Properties predicted by machine learning

a (1 0 0)-oriented SnO2 surface (Pnma, orthorhombic) was studied in ML-r²SCAN, where its surface energy equals 0.90 J/m2.
a (1 1 2)-oriented Ta4NbRu surface (P4/mmm, tetragonal) was studied in ML-r²SCAN, where its surface energy equals 2.83 J/m2.
Within ML-r²SCAN, the (001) surface of Ag2HgAl2 (I4/mmm) is found to have a surface energy of 0.64 J/m2.
Within ML-r²SCAN+rVV10, the (100) surface of LaAgIn5 (P4/mmm) is found to have a surface energy of 0.84 J/m2.
The (212) surface of Zr6Be4Cr3Ni6Pd3 (P1) was studied in ML-r²SCAN, where its surface energy equals 2.15 J/m2.
Within ML-r²SCAN, a (2 0 1)-oriented MgIn surface (Pnma, orthorhombic) is found to have a surface energy of 0.55 J/m2.
Within ML-r²SCAN, the (102) surface of SrMnFeNbN4 (P-421m) is found to have a surface energy of 1.44 J/m2.
a (10-10)-oriented Tm2Fe2Si2C surface (P-6m2, hexagonal) was studied in ML-r²SCAN, where its surface energy equals 1.93 J/m2.